Rough figures, taken from calculations and perturbed at random

approximate HSE run on ordered Hf0.5Zr0.5O2 [Pc, No. 7], Sr–C complex (Sr(Hf)–C(O)), an ordered alloy finished: pairing energy for (C(O)-Sr(Hf))³⁻ formed from C(O)¹⁻ + Sr(Hf)²⁻ (> 0 is attractive) = -0.43 eV